Estimates for ideal, clean interfaces

With estimated r2SCAN+rVV10, we obtain for RbTmS₂(0001) covered by ScTe(10-13) (remark: this method failed a lab check: work of separation) a work of separation of 0.4 J/m².

With estimated r2SCAN+rVV10, we obtain for CuBSe₂(101) covered by Rh(110) (remark: this method failed a lab check: work of separation) a work of separation of 2.6 J/m².

Calculations on LaBi(100) covered by ScPt₃(110) with estimated r2SCAN+rVV10 yield a work of separation of 2.6 J/m².

Calculations on SnTe(100) covered by AuI(001) with estimated r2SCAN+rVV10 yield a work of separation of 0.3 J/m².

Calculations on Ir₄Si₅(001) covered by Ni₃S₂(10-11) with estimated r2SCAN+rVV10 yield a work of separation of 2.1 J/m².

Calculations on Pm-3m ThTe(110) on F-43m GaAs(110) with estimated r2SCAN+rVV10 (remark: this method failed a lab check: work of separation) yield a work of separation of 1.6 J/m².

Calculations on CaZrO₃(001) covered by CoCr₂O₄(110) with estimated r2SCAN+rVV10 yield a work of separation of 2.7 J/m².

Calculations on Pbca HfO2(010) on Pnma GdAlO3(100) with estimated r2SCAN+rVV10 yield a work of separation of 3 J/m².

With estimated r2SCAN+rVV10, we obtain for TaTe₂(20-1) covered by Cu₂SnTe₃(101) a work of separation of 0.4 J/m².

With estimated r2SCAN+rVV10, we obtain for CaMg₂Sb₂(10-11) covered by Ge(111) a work of separation of 1 J/m².

Calculations on Mo₅Si₃(110) covered by Bi(01-15) with estimated r2SCAN+rVV10 yield a work of separation of 2.1 J/m².

Calculations on Pt(001) on SiC(11−20) (4H structure) with estimated r2SCAN+rVV10 (remark: this method failed its lab check) yield a work of separation of 4 J/m².

Calculations on Fm-3m Au(110) on I4/mmm HfH2(101) with estimated r2SCAN+rVV10 yield a work of separation of 2.6 J/m².

With estimated r2SCAN+rVV10, we obtain for Nb₆C₅(11-1) covered by Y₂BiO₂(101) a work of separation of 2 J/m².

Calculations on P63/mmc Hf3Al3C5(0001) on Pa-3 CuS2(110) with estimated r2SCAN+rVV10 yield a work of separation of 2.6 J/m².

With estimated r2SCAN+rVV10, we obtain for hexagonal CdS(0001)A covered by CoPt(100) (remark: this method failed a lab check: work of separation) a work of separation of 2 J/m².

Calculations on In(101) on AlF3(10−10) (rhombohedral trifluoride structure) with estimated r2SCAN+rVV10 (remark: this method failed a lab check: a work of adhesion's change between two substrates) yield a work of separation of 0.2 J/m².

Calculations on Bi₂OS₂(001) covered by Au(110) with estimated r2SCAN+rVV10 (remark: this method failed a lab check: work of separation) yield a work of separation of 0.9 J/m².

With estimated r2SCAN+rVV10, we obtain for HgIn(01-12) covered by MoB₂(10-11) a work of separation of 2.3 J/m².

Calculations on P-62m Pt2Ge(10-10) on Cmcm FeAl6(001) with estimated r2SCAN+rVV10 yield a work of separation of 3.8 J/m².

Calculations on Pnma Co2Si(100) on Fd-3m ScNi2(110) with estimated r2SCAN+rVV10 yield a work of separation of 4.8 J/m².

Calculations on BaPd(010) covered by Ir₂P(111) with estimated r2SCAN+rVV10 yield a work of separation of 1.8 J/m².

Calculations on tetragonal MoO₂(100) covered by CrB(111) with estimated r2SCAN+rVV10 yield a work of separation of 2.3 J/m².

With estimated r2SCAN+rVV10, we obtain for MgTa₂O₆(100) covered by ScN(100) a work of separation of 0.8 J/m².

Calculations on Pm-3m BaMoO3(100) on Fm-3m TiN(100) with estimated r2SCAN+rVV10 yield a work of separation of 1.9 J/m².

Calculations on PbO(100) covered by ZrS₂(0001) with estimated r2SCAN+rVV10 yield a work of separation of 0.3 J/m².

With estimated r2SCAN+rVV10, we obtain for CuScO₂(10-10) covered by Ca₂SnO₄(010) a work of separation of 1.5 J/m².

With estimated r2SCAN+rVV10, we obtain for TmOI(001) covered by Ba₃SnO(100) (remark: this method failed a lab check: work of separation) a work of separation of 0.9 J/m².

With estimated r2SCAN+rVV10, we obtain for MgF₂(100) covered by Mg(10-11) (remark: this method failed a lab check: work of separation) a work of separation of 0.5 J/m².

Calculations on the In(101)–zircon-structured YVO₄(100) interface with estimated r2SCAN+rVV10 (remark: this method failed a lab check: a work of adhesion's change between two substrates) yield a work of separation of 0.5 J/m².

Calculations on BaMoO₃(100) covered by NbO(100) with estimated r2SCAN+rVV10 yield a work of separation of 4.7 J/m².

With estimated r2SCAN+rVV10, we obtain for SrHBr(001) covered by BaMgF₄(010) a work of separation of 0.4 J/m².